Estimated by a model fitted to DFT

estimated r2SCAN+rVV10 predicts that a film of orthorhombic CrB(010) on CaCu5-type YCo5(10-10) has a work of separation of 4.68 J/m². estimated r2SCAN+rVV10 predicts that P6/mmm TaB2(10-12) on P42/mnm RuO2(100) has a work of separation of 3.79 J/m². estimated r2SCAN+rVV10 gives I4/mcm Hf2Si(101) on P4/mmm K2PtCl4(111) (remark: this method failed a lab check: work of separation) a work of separation of 2.11 J/m². estimated r2SCAN+rVV10 predicts that a film of hexagonal Hf5Ge3(0001) on FeB-type ZrGe(001) has a work of separation of 3.08 J/m². estimated r2SCAN+rVV10 predicts that a film of fcc Co(100) on cubic LaS(100) has a work of separation of 1.97 J/m². estimated r2SCAN+rVV10 gives a film of Sc(0001) on rutile-type GeO2(100) (remark: this method failed a lab check: a work of adhesion's change between two substrates) a work of separation of 6.32 J/m². estimated r2SCAN+rVV10 predicts that P63/mmc MgMoN2(10-12) on Fm-3m NiO(100) has a work of separation of 1.34 J/m². estimated r2SCAN+rVV10 predicts that R-3m Ba2NF(10-14) on P-3m1 MgAl2C2(0001) has a work of separation of 0.91 J/m². estimated r2SCAN+rVV10 predicts that a film of trigonal SrZn2P2(10-11) on tetragonal PtS(110) has a work of separation of 1.46 J/m². estimated r2SCAN+rVV10 predicts that a film of monoclinic Nb2Se(100) on fluorite CaF2(111) (remark: this method failed a lab check: work of separation) has a work of separation of 0.56 J/m². estimated r2SCAN+rVV10 predicts that P3121 BeF2(10-10) on P2/c MgWO4(010) has a work of separation of 1.3 J/m². estimated r2SCAN+rVV10 predicts that Pnma IrGe(001) on Cmcm Pd3Te2(010) has a work of separation of 2.09 J/m². estimated r2SCAN+rVV10 gives a film of CoAl(110) on polar orthorhombic hafnia-type ZrO2(100) (remark: this method failed a lab check: a work of adhesion's change between two substrates) a work of separation of 1.51 J/m². estimated r2SCAN+rVV10 gives a film of cubic HoTl(111) on tetragonal TiAl3(101) a work of separation of 2.6 J/m². estimated r2SCAN+rVV10 gives a film of L12 ScRh3(110) on cubic Ca(111) a work of separation of 2.95 J/m². estimated r2SCAN+rVV10 gives a film of cubic TaN(100) on cubic PtAl(100) a work of separation of 2.36 J/m². estimated r2SCAN+rVV10 gives a film of Fe(110) on NaTaO3(010) (remark: this method failed a lab check: a work of adhesion's change between two substrates) a work of separation of 0.72 J/m². estimated r2SCAN+rVV10 predicts that I4/m Ti5Se4(110) on P4/mbm Nb3B2(111) has a work of separation of 2.71 J/m². estimated r2SCAN+rVV10 gives a film of hexagonal WB2(0001) on cubic MgPd(111) a work of separation of 3.42 J/m². estimated r2SCAN+rVV10 predicts that a film of bcc W(100) on cubic CdSe(110) (remark: this method failed a lab check: work of separation) has a work of separation of 2.28 J/m². estimated r2SCAN+rVV10 gives a film of cubic ThN(100) on cubic MnS(100) (remark: this method failed a lab check: work of separation) a work of separation of 1.92 J/m². estimated r2SCAN+rVV10 gives Fm-3m La(110) on R-3c Ni3C(11-23) a work of separation of 3.58 J/m². estimated r2SCAN+rVV10 gives Fd-3m NdMg2(111) on Pm-3m PrB6(111) a work of separation of 2.37 J/m². estimated r2SCAN+rVV10 predicts that a film of fcc Pd(111) on hexagonal Pd2Si(10-10) has a work of separation of 3.67 J/m². estimated r2SCAN+rVV10 predicts that P4/mbm V3B2(110) on Pnma LaScO3(001) (remark: this method failed a lab check: work of separation) has a work of separation of 2.66 J/m². estimated r2SCAN+rVV10 gives a film of cubic Co2MnGa(100) on cubic Ge(100) (remark: this method failed a lab check: work of separation) a work of separation of 3.63 J/m². estimated r2SCAN+rVV10 gives a film of orthorhombic Ca2SnO4(010) on trigonal CaCd2Sb2(10-11) a work of separation of 0.94 J/m². estimated r2SCAN+rVV10 gives a film of body-centered tetragonal In(110) on hexagonal Tm(10-10) a work of separation of 2.48 J/m². estimated r2SCAN+rVV10 predicts that a film of bcc Cs(110) on cubic TiC(100) has a work of separation of 0.62 J/m². estimated r2SCAN+rVV10 predicts that a film of Ag(001) on Y2Si2O7(111) (remark: this method failed a lab check: a work of adhesion's change between two substrates) has a work of separation of 0.67 J/m². estimated r2SCAN+rVV10 gives a film of fcc Ni(110) on orthorhombic BiVO4(010) (remark: this method failed a lab check: work of separation) a work of separation of 1.59 J/m². estimated r2SCAN+rVV10 predicts that C2/m TaAs2(20-1) on I4/m Nb21S8(100) has a work of separation of 2.77 J/m².